{"compound": "amorphous Al70Ca30", "method": "ML-r2SCAN", "remark": "a learned potential made the glass; the modulus is about 15% above a fully relaxed glass's", "tensile modulus [GPa]": 55}
{"compound": "non-crystalline Ge0.15Si0.58Sb0.18Te0.09", "method": "ML-r2SCAN+rVV10", "remark": "a learned potential made the glass", "tensile modulus [GPa]": 67}
{"compound": "amorphous P35As9S39Se17", "method": "ML-r2SCAN+rVV10", "remark": "a learned potential made the glass", "tensile modulus [GPa]": 15}
{"compound": "amorphous Ti71Si22Ga7 oxide", "method": "ML-r2SCAN+rVV10", "remark": "a learned potential made the glass", "tensile modulus [GPa]": 100}
{"compound": "non-crystalline W0.4Ge0.32Ti0.17Nb0.11O2.455", "method": "ML-r2SCAN+rVV10", "remark": "a learned potential made the glass", "tensile modulus [GPa]": 44}
{"compound": "non-crystalline Si0.63Ti0.31Zn0.06O1.94", "method": "ML-r2SCAN+rVV10", "remark": "a learned potential made the glass", "tensile modulus [GPa]": 66}
{"compound": "amorphous Ag43P17Te40", "method": "ML-r2SCAN+rVV10", "remark": "a learned potential made the glass", "tensile modulus [GPa]": 35}
{"compound": "amorphous Al65Mg30Si5 oxide", "method": "ML-r2SCAN+rVV10", "remark": "a learned potential made the glass", "tensile modulus [GPa]": 136}
{"compound": "non-crystalline Ga0.72Sn0.16Zn0.12O1.52", "method": "ML-r2SCAN+rVV10", "remark": "a learned potential made the glass", "tensile modulus [GPa]": 119}
{"compound": "non-crystalline In0.51Zn0.3Sn0.19O1.45", "method": "ML-r2SCAN+rVV10", "remark": "a learned potential made the glass", "tensile modulus [GPa]": 109}
{"compound": "amorphous Co88H12 at 2.230 g/cm³", "method": "ML-r2SCAN+rVV10", "remark": "a learned potential made the glass", "tensile modulus [GPa]": 173}
{"compound": "non-crystalline Sr0.27Te0.73", "method": "ML-r2SCAN+rVV10", "remark": "a learned potential made the glass", "tensile modulus [GPa]": 25}
{"compound": "a-Fe0.79Si0.13P0.08", "method": "ML-r2SCAN", "remark": "a learned potential made the glass; the modulus is about 15% above a fully relaxed glass's", "tensile modulus [GPa]": 152}
{"compound": "amorphous Zr-Si-Al-O (cation ratio Zr:Si:Al = 48:36:16)", "method": "ML-r2SCAN+rVV10", "remark": "a learned potential made the glass", "tensile modulus [GPa]": 104}
{"compound": "non-crystalline Ta0.74Hf0.16Y0.1O2.32", "method": "ML-r2SCAN+rVV10", "remark": "a learned potential made the glass", "tensile modulus [GPa]": 100}
{"compound": "non-crystalline Ti0.69Bi0.31O1.845", "method": "ML-r2SCAN+rVV10", "remark": "a learned potential made the glass", "tensile modulus [GPa]": 93}
{"compound": "amorphous Ge35Nb19Sb19Te27", "method": "ML-r2SCAN+rVV10", "remark": "a learned potential made the glass", "tensile modulus [GPa]": 48}
{"compound": "non-crystalline Hf0.49Zr0.3Ti0.21O2", "method": "ML-r2SCAN+rVV10", "remark": "a learned potential made the glass", "tensile modulus [GPa]": 141}
{"compound": "non-crystalline C-H (4 at.% H, balance C, 2.391 g/cc)", "method": "ML-r2SCAN+rVV10", "remark": "a learned potential made the glass", "tensile modulus [GPa]": 320}
{"compound": "a-Ni0.48Ti0.26Ta0.26", "method": "ML-r2SCAN", "remark": "a learned potential made the glass; the modulus is about 15% above a fully relaxed glass's", "tensile modulus [GPa]": 125}
{"compound": "amorphous Co52B30Ni18", "method": "ML-r2SCAN", "remark": "a learned potential made the glass; the modulus is about 15% above a fully relaxed glass's", "tensile modulus [GPa]": 187}
{"compound": "amorphous C39H44Ni17 at 2.234 g/cm³", "method": "ML-r2SCAN+rVV10", "remark": "a learned potential made the glass", "tensile modulus [GPa]": 177}
{"compound": "a-Zr0.51Ca0.2La0.19Ta0.1", "method": "ML-r2SCAN", "remark": "a learned potential made the glass; the modulus is about 15% above a fully relaxed glass's", "tensile modulus [GPa]": 37}
{"compound": "non-crystalline Si0.8Hf0.15Mg0.05O1.95", "method": "ML-r2SCAN+rVV10", "remark": "a learned potential made the glass", "tensile modulus [GPa]": 71}
{"compound": "non-crystalline Y0.65N0.35 (2.488 g/cc)", "method": "ML-r2SCAN+rVV10", "remark": "a learned potential made the glass", "tensile modulus [GPa]": 88}
{"compound": "non-crystalline Zn0.39Sb0.24Te0.37", "method": "ML-r2SCAN+rVV10", "remark": "a learned potential made the glass", "tensile modulus [GPa]": 37}
{"compound": "non-crystalline Si-H (38 at.% H, balance Si, 2.182 g/cc)", "method": "ML-r2SCAN+rVV10", "remark": "a learned potential made the glass", "tensile modulus [GPa]": 87}
{"compound": "non-crystalline SiYOxNy (Si:Y = 62:38, O:N = 38:62)", "method": "ML-r2SCAN+rVV10", "remark": "a learned potential made the glass", "tensile modulus [GPa]": 145}
{"compound": "non-crystalline Sn0.42Hf0.37Al0.21O1.895", "method": "ML-r2SCAN+rVV10", "remark": "a learned potential made the glass", "tensile modulus [GPa]": 142}
{"compound": "a-Fe0.62Zr0.23Co0.15", "method": "ML-r2SCAN", "remark": "a learned potential made the glass; the modulus is about 15% above a fully relaxed glass's", "tensile modulus [GPa]": 121}
{"compound": "non-crystalline Ge0.24S0.76", "method": "ML-r2SCAN+rVV10", "remark": "a learned potential made the glass", "tensile modulus [GPa]": 12}
{"compound": "a-Co0.57Fe0.25P0.18", "method": "ML-r2SCAN", "remark": "a learned potential made the glass; the modulus is about 15% above a fully relaxed glass's", "tensile modulus [GPa]": 160}